# Neural-network predictions (not first-principles results)

Calculations on InRu4Ti5 (space group P4/mmm) with ML-r2SCAN yield a spin polarization of the current of 14 %.
With ML-r2SCAN, we obtain for Al2Ga2MgNiRhZn8 (space group Pm) a spin polarization of the current of 20 %.
Calculations on Y2Pu6Te3S9 (space group P2/m) with ML-r2SCAN+rVV10 yield a spin polarization of the current of 99 %.
Calculations on CuRh5Si4 (space group P4/mmm) with ML-r2SCAN yield a spin polarization of the current of 8 %.
With ML-r2SCAN, we obtain for Dy2Lu3Cu2Sn16 (space group P4/mmm) (remark: 4f moments left out) a spin polarization of the current of -1 %.
With ML-r2SCAN, we obtain for Sc10AlInIr4Ru4 (space group P4/m) a spin polarization of the current of 8 %.
With ML-r2SCAN, we obtain for Cr2MnNi4Rh2Sc2Zn2 (space group I-4m2) a spin polarization of the current of 9 %.
Calculations on Ba3Ni5Os5Y3 (space group Im-3m) with ML-r2SCAN yield a spin polarization of the current of 5 %.
Calculations on Rh2MnCu (space group Fm-3m) with ML-r2SCAN yield a spin polarization of the current of 5 %.
With ML-r2SCAN, we obtain for Ir2NiRh (space group I-4m2) a spin polarization of the current of -13 %.
With ML-r2SCAN, we obtain for Pt2RuAl (space group I4/mmm) a spin polarization of the current of 25 %.
With ML-r2SCAN, we obtain for Cu2SbTe2 (space group R-3m) a spin polarization of the current of 14 %.
Calculations on Co2In3S (space group Pm) with ML-r2SCAN yield a spin polarization of the current of 35 %.
With ML-r2SCAN, we obtain for CoMn7Ni16Zn7Zr (space group Cmmm) a spin polarization of the current of 62 %.
With ML-r2SCAN, we obtain for CuFe2Ga3 (space group Pmc21) a spin polarization of the current of 47 %.
Calculations on Ir3Pd2PtTe8 (space group R3m) with ML-r2SCAN yield a spin polarization of the current of 9 %.